Calculated results with some random noise added

formula; space group; case; method; result
3C-SiC; F-43m; Al on Si's site next to O on C's site; approximate DFT-HSE06; binding energy (positive if they attract) (Al_Si(-1) + O_C(+2) → Al_Si–O_C(+1)) 1.64 eV
monoclinic HfO₂; P2₁/c, #14; Ta dopant on a Hf site neighboring a Zr dopant on a Hf site; approximate DFT-HSE06; binding energy (positive if they attract) (Ta_Hf(-1) + Zr_Hf(0) → Ta_Hf–Zr_Hf(-1)) 0.04 eV